Properties predicted by machine learning (not calculations):

When Pnma IrSi(101) on Pnnm InS(100) is calculated with ML-r²SCAN+rVV10, the shortest film–substrate distance is 2.16 Å.
We ran ML-r²SCAN+rVV10 on P213 CoSi(110) on Fd-3m LaRh2(111) and found that its shortest film–substrate distance is 2.30 Å.
We ran ML-r²SCAN+rVV10 on ZrS3(001) on cubic ZnS(110) and found that its shortest film–substrate distance is 3.38 Å.
When AgInSe2(110) on Cu2SiS3(010) is calculated with ML-r²SCAN+rVV10, the shortest film–substrate distance is 2.32 Å.
When Fm-3m NaBr(100) on F-43m GaP(111)A, fit 2 is calculated with ML-r²SCAN+rVV10, the shortest film–substrate distance is 2.74 Å.
When Mo(110) on Mg2AsN3(100) [Cmc21] is calculated with ML-r²SCAN+rVV10, the shortest film–substrate distance is 2.09 Å.
We ran ML-r²SCAN+rVV10 on Ti2AlN(0001) on CaAg(001) and found that its shortest film–substrate distance is 2.72 Å.
We ran ML-r²SCAN+rVV10 on VIr3(100) on trigonal SiO2(10-10) and found that its shortest film–substrate distance is 1.87 Å.
When Cmcm ScSi(001) on Fm-3m NbN(100), fit 2 is calculated with ML-r²SCAN+rVV10, the shortest film–substrate distance is 2.09 Å.
We ran ML-r²SCAN+rVV10 on I41/amd Sn(110) on Fddd TiGa2(001) and found that its shortest film–substrate distance is 2.74 Å.
We ran ML-r²SCAN+rVV10 on B(10-11) on Fe(110) and found that its shortest film–substrate distance is 1.95 Å.
When NiAl(110) on HgCdO2(100) is calculated with ML-r²SCAN+rVV10, the shortest film–substrate distance is 1.73 Å.
We ran ML-r²SCAN+rVV10 on Cmc21 Bi2GeO5(100) on P63/mmc Zn(0001) and found that its shortest film–substrate distance is 2.06 Å.
When cubic HfO2(111) on Ba5Sb4(100) is calculated with ML-r²SCAN+rVV10, the shortest film–substrate distance is 2.60 Å.
When Fm-3m HfC(100) on P42/mnm TaO2(110) is calculated with ML-r²SCAN+rVV10, the shortest film–substrate distance is 2.08 Å.
When Ti2GaN(0001) on RbAgO(110) is calculated with ML-r²SCAN+rVV10, the shortest film–substrate distance is 1.92 Å.